K2TeO3 (space group P-3), interstitial H; ML-DD-RSH-CAM (remark: further charges may be stable); transition level above valence band (+1/0) 4.5 eV
C2H5O2N (space group P31); ML-r²SCAN+rVV10; bulk modulus 20 GPa
monolayer arsenene on ZrTe2; ML-r²SCAN+rVV10 with HSE06 band edges (remark: this method failed a lab check); electron barrier 1.4 eV
In0.3125Ga0.6875P/In0.1875Al0.625Ga0.1875P on GaAs(001); ML-HSE06 + spin-orbit coupling (remark: this method failed a lab check); electron barrier from the first layer into the second -0.3 eV
Ti7IrO16 (space group Immm); ML-r2SCAN; mean linear thermal expansion at 300 K 8 ppm/K
magnesium telluride (space group No. 194), Cl incorporated on the Te sublattice, at the chemical potential limit most favorable to the defect; ML-r²SCAN+rVV10 with HSE06 band edges (remark: further charges may be stable); formation energy with Fermi level in mid gap -0.1 eV
Cmce CoGe2(111) on Fm-3m MgO(100); ML-r²SCAN+rVV10 (remark: this method failed a lab check); work of separation 0.7 J/m²
In3PtBa (space group No. 107); ML-r2SCAN; estimated band gap 0.0 eV
Rh2MoSb8 (space group No. 187); ML-r2SCAN; energy of formation -0.2 eV/atom
sodium aluminate (space group No. 227); ML-r2SCAN; bulk modulus 116 GPa
Pt(001) on NbB(111) (CrB structure); ML-r²SCAN+rVV10 (remark: this method failed a lab check); work of separation 5.1 J/m²
BaMgO2 (space group No. 166), (10-17) surface plane, from the bulk band edges; ML-HSE06; ionization energy 4.0 eV
tetragonal magnesium hydride (101) on top of cubic iron (110); ML-r²SCAN+rVV10 (remark: this method failed a lab check); work of separation 2.4 J/m²
tricalcium magnesium disilicate (space group No. 15), (110) surface plane, from the bulk band edges; ML-r2SCAN; ionization energy 5.6 eV
tetragonal lanthanum oxytelluride (101) on top of trigonal SrZn2P2 (0001); ML-r²SCAN+rVV10 (remark: this method failed a lab check); work of separation 0.8 J/m²
MoSSe monolayer (Se side down)/Td-WTe2; ML-r²SCAN+rVV10; unrelaxed work of separation 0.3 J/m²
CuPd (110) on top of titanium monoboride (101); ML-r²SCAN+rVV10 (remark: this method failed a lab check); work of separation 3.9 J/m²
MoSeS (space group R3m), F on Se's site; ML-HSE06 (remark: further charges may be stable); transition level above valence band (0/-1) 1.3 eV
Rh2Lu3Se (space group No. 71); ML-r2SCAN; estimated band gap 0.0 eV
P63/m PrBr3(11-20) on P63/m Si3N4(10-10); ML-r²SCAN+rVV10 with HSE06 band edges (remark: 4f levels left out); valence offset (film less substrate) -1.1 eV
Al12La15Sr3B16 (space group No. 164); ML-r2SCAN; estimated band gap 0.0 eV
Al2Cr4Fe3F27 (space group P-3m1); ML-r²SCAN+U; hole mass 18 m_e
cubic Mo3Ga (100) on top of rock-salt potassium iodide (100); ML-r²SCAN+rVV10 (remark: this method failed a lab check); work of separation 0.7 J/m²
Al4MgCdO8 (space group No. 11); ML-HSE06 (remark: without LO-TO splitting); top optical phonon 840 cm-1